Calculated results with some random noise added

{"formula": "wurtzite GaN", "sg": "P63mc", "case": "interstitial H next to interstitial N", "xc": "approximate HSE06", "transition level above valence band (+2/+1) [eV]": 0.08}
{"formula": "β-gallium sesquioxide", "case": "C dopant on an O site next to a Ge dopant on a Ga site (C_O–Ge_Ga)", "xc": "approximate HSE06", "transition level above valence band (+1/0) [eV]": 3.58}
{"formula": "indium gallium zinc oxide", "sg": "P2/m", "case": "N dopant on an O site next to a Sn dopant on an In site (N_O–Sn_In), an ordered alloy", "xc": "approximate HSE06", "transition level above valence band (+1/0) [eV]": 1.13}
{"formula": "bixbyite yttrium sesquioxide", "case": "Hf dopant on an Y site next to a Zr dopant on an Y site (Hf_Y–Zr_Y)", "xc": "approximate HSE06", "transition level above valence band (+2/+1) [eV]": 4.85}
{"formula": "gallium monoarsenide", "case": "C dopant on an As site next to a vacant As site (C_As–Va_As)", "xc": "approximate HSE06", "transition level above valence band (0/-2) [eV]": 1.43}
{"formula": "4H-carborundum", "sg": "P63mc", "case": "Mg dopant on a Si site next to an O interstitial defect (Mg_Si–O_i)", "xc": "approximate HSE06", "transition level above valence band (+1/0) [eV]": 0.24}
{"formula": "2H-moly disulfide", "case": "Cl dopant on a S site next to a Se dopant on a S site (Cl_S–Se_S)", "xc": "approximate HSE06", "remark": "Cl_S–Se_S(0) has its parts in two layers", "transition level above valence band (+1/0) [eV]": 1.44}
{"formula": "ordered Hf0.5Zr0.5O2", "sg": "Pc", "case": "W dopant on a Hf site next to a vacant O site (W_Hf–Va_O), an ordered alloy", "xc": "approximate HSE06", "remark": "some electrons of W_Hf–v_O(-3) may be the host's own; some electrons of W_Hf–v_O(-4) may be the host's own", "transition level above valence band (-3/-4) [eV]": 5.73}
{"formula": "α-quartz silicon(IV) oxide", "case": "C dopant on an O site next to a Ge dopant on a Si site (C_O–Ge_Si)", "xc": "approximate HSE06", "remark": "C_O–Ge_Si can rearrange into a lower defect", "transition level above valence band (-1/-2) [eV]": 5.71}
{"formula": "aluminium nitride", "case": "Be dopant on an Al site next to a Ge dopant on an Al site (Be_Al–Ge_Al)", "xc": "approximate HSE06", "transition level above valence band (+1/0) [eV]": 0.63}
{"formula": "monoclinic ZrO2", "sg": "P21/c", "case": "C on O's site next to Nb on Zr's site", "xc": "approximate HSE06", "transition level above valence band (+3/-1) [eV]": 2.59}
{"formula": "hafnium(IV) oxide", "sg": "Pca21", "case": "Lu dopant on a Hf site (Lu_Hf)", "xc": "approximate HSE06", "transition level above valence band (0/-1) [eV]": 0.97}
{"formula": "α-aluminum(III) oxide", "sg": "R-3c", "case": "Ga dopant on an Al site next to a N dopant on an O site (Ga_Al–N_O)", "xc": "approximate HSE06", "transition level above valence band (+1/0) [eV]": 1.36}
{"formula": "c-boron nitride", "case": "Si dopant on a B site next to a vacant N site (Si_B–Va_N)", "xc": "approximate HSE06", "transition level above valence band (0/-1) [eV]": 3.44}